{"formula": "Sc3ZnC", "sg": "Pm-3m, no. 221", "xc": "ML-r²SCAN", "plasma frequency [eV]": 2.5}
{"formula": "Sr6Tm6P2SN5", "sg": "R3m, no. 160", "xc": "ML-r²SCAN", "plasma frequency [eV]": 2.1}
{"formula": "Mn2FeZnC", "sg": "R3m, no. 160", "xc": "ML-r²SCAN", "plasma frequency [eV]": 2.4}
{"formula": "V12InAl3", "sg": "Pmmm, no. 47", "xc": "ML-r²SCAN", "plasma frequency [eV]": 1.8}
{"formula": "Sr2Ca3LaTe6", "sg": "C2/m", "xc": "ML-r²SCAN+rVV10", "plasma frequency [eV]": 2.3}
{"formula": "CoPd3", "sg": "Pnma", "xc": "ML-r²SCAN", "plasma frequency [eV]": 4.8}
{"formula": "Sc6SnAs3P2", "sg": "C2/m, no. 12", "xc": "ML-r²SCAN", "plasma frequency [eV]": 2.9}
{"formula": "Fe9Co3Pt4", "sg": "Pm-3m, no. 221", "xc": "ML-r²SCAN", "plasma frequency [eV]": 5.6}
{"formula": "Lu2PdGe2", "sg": "C2/m, no. 12", "xc": "ML-r²SCAN", "plasma frequency [eV]": 2.9}
{"formula": "SrTh6Ga4Cu4", "sg": "Im-3m, no. 229", "xc": "ML-r²SCAN", "plasma frequency [eV]": 2.6}
{"formula": "ScTaFe4", "sg": "F-43m", "xc": "ML-r²SCAN", "plasma frequency [eV]": 3.6}
{"formula": "AlIn2", "sg": "C2/m, no. 12", "xc": "ML-r²SCAN", "plasma frequency [eV]": 9.0}
{"formula": "Au7AgGe2", "sg": "I4/mmm, no. 139", "xc": "ML-r²SCAN", "plasma frequency [eV]": 6.3}
{"formula": "LaCo2Sn4Ge4", "sg": "R-3", "xc": "ML-r²SCAN", "Drude plasma frequency calculated with r2SCAN [eV]": 2.4}
{"formula": "Te2PdRh7", "sg": "P-4m2, no. 115", "xc": "ML-r²SCAN", "plasma frequency [eV]": 4.0}
{"formula": "Sr2Y2MgTi3In2Fe6", "sg": "R-3m, no. 166", "xc": "ML-r²SCAN", "plasma frequency [eV]": 2.0}
{"formula": "Ra6AgS5", "sg": "Cmcm, no. 63", "xc": "ML-r²SCAN+rVV10", "plasma frequency [eV]": 1.3}
{"formula": "Ti2NTe2", "sg": "I4/mmm", "xc": "ML-r²SCAN", "plasma frequency [eV]": 3.4}
{"formula": "Li2AgGa2", "sg": "R-3m", "xc": "ML-r²SCAN", "Drude plasma frequency calculated with r2SCAN [eV]": 6.6}
{"formula": "Ti2Mn2Ga3Fe2", "sg": "Pmmn, no. 59", "xc": "ML-r²SCAN", "plasma frequency [eV]": 2.6}
{"formula": "Hf3V3Fe2B8Ir", "sg": "P4/mbm, no. 127", "xc": "ML-r²SCAN", "plasma frequency [eV]": 2.1}
{"formula": "Nb5Cu4Fe", "sg": "P4/mmm", "xc": "ML-r²SCAN", "plasma frequency [eV]": 4.6}
{"formula": "TbMg9In2", "sg": "I4_1/amd, no. 141", "xc": "ML-r²SCAN", "plasma frequency [eV]": 3.3}
{"formula": "Zr3SbS8", "sg": "R-3m, no. 166", "xc": "ML-r²SCAN+rVV10", "plasma frequency [eV]": 1.8}